Estimates, from a fitted model

Columns: ML-estimated atomic volume Ω [Å³/atom]; ML-estimated θ_D [K]; ML-estimated modulus of elasticity [GPa]
YK5Zn2N12O24: 13.6 290 36.4
Tl3(HgTe2)2: 32 103 27.5
Ca3Al2Mn3O12: 10.6 662 234
AgBr(CN)4: 18.1 151 11.5
Ba3TmHoO6: 17.9 304 124
Ba2MnCr2HO9: 14.0 311 66
NdH8P3O7: 11.6 312 31.5
LiScSe2O6 (Pnma, #62): 13.6 362 65
K2CoPO4F: 14.3 379 65
H7C5I2ClOF2: 14.8 162 9.7
Na3SmFe3As3O15: 12.6 451 110
Co7Sb10Br8O18: 18.9 207 41.3
ZnH4C3SBrN3: 14.3 211 16.6
Sr3V2P6H6O24 (R-3c): 11.2 467 95
RbCe0.04Gd0.96S2 (R-3m, #166): 28 252 64
AlAgHg3I10: 40 93.8 15.6
VSbPbS6 (P21/c, #14): 23 202 36.8
ScSbIr: 19.2 260 158
Ni0.25Tl0.75: 23 132 43.4
Rb2Co3H6S3O16: 11.5 361 55
NdSbTeO6: 14.5 350 116
ZrSi4Mo: 14.8 627 313
CsNdCdSe3 (Cmcm, #63): 32 164 36.0
Yb0.1334Y0.5336Lu0.667Si2Er0.667O7: 12.9 498 184